Machine-learning estimates, not calculations

surrogate r²SCAN+rVV10 gives cubic ZrIr3(110) grown on TiSi2(001) [Fddd] an ideal work of separation of 5.39 J m⁻². surrogate r²SCAN+rVV10 gives orthorhombic Y4C5(010) grown on tetragonal HgCdTe2(100) [zincblende (110)] (remark: this method failed a lab check: work of separation) an ideal work of separation of 1.72 J m⁻². surrogate r²SCAN+rVV10 gives L10 NbIr(100) grown on rhombohedral Pt2Te3(0001) an ideal work of separation of 1.99 J m⁻². surrogate r²SCAN+rVV10 predicts that monoclinic Pt6Si5(001) grown on cubic GaSb(110) (remark: this method failed a lab check: work of separation) has an ideal work of separation of 1.74 J m⁻². surrogate r²SCAN+rVV10 gives trigonal Ag2F(10-10) grown on orthorhombic Ni2Ge(100) an ideal work of separation of 1.72 J m⁻². surrogate r²SCAN+rVV10 predicts that CuZn(110)/Ta2Si(101) (remark: this method has passed no lab check, and failed one on pairs that react) has an ideal work of separation of 3.54 J m⁻². surrogate r²SCAN+rVV10 gives Pnma IrGe(001) on Fm-3m PtSn2(111) an ideal work of separation of 1.76 J m⁻². surrogate r²SCAN+rVV10 gives C2/m Nb6C5(110) on Pm-3m HoHg(100) an ideal work of separation of 3.49 J m⁻². surrogate r²SCAN+rVV10 predicts that orthorhombic Y3Ge4(001) grown on monoclinic LaTaO4(001) (remark: this method failed a lab check: work of separation) has an ideal work of separation of 1.26 J m⁻². surrogate r²SCAN+rVV10 gives fcc Th(111) grown on cubic Na2S(110) (remark: this method failed a lab check: work of separation) an ideal work of separation of 0.79 J m⁻². surrogate r²SCAN+rVV10 gives B2 HoRh(110) grown on tetragonal CuGaS2(101) (remark: this method failed a lab check: work of separation) an ideal work of separation of 2.24 J m⁻². surrogate r²SCAN+rVV10 gives fcc Cu(111) grown on hexagonal BaAgSb(0001) (remark: this method failed a lab check: work of separation) an ideal work of separation of 0.82 J m⁻². surrogate r²SCAN+rVV10 predicts that cubic Ba2MgWO6(110) grown on cubic RbMnF3(100) has an ideal work of separation of 1 J m⁻². surrogate r²SCAN+rVV10 predicts that fcc Co(110) grown on hexagonal TaSi2(0001) has an ideal work of separation of 4.34 J m⁻². surrogate r²SCAN+rVV10 gives P6/mmm YSi2(11-20) on P-6m2 MoC(10-10) an ideal work of separation of 2.72 J m⁻². surrogate r²SCAN+rVV10 gives Ca(111)/MgO(001) (remark: this method failed a lab check: a work of adhesion's change between two substrates) an ideal work of separation of 0.33 J m⁻².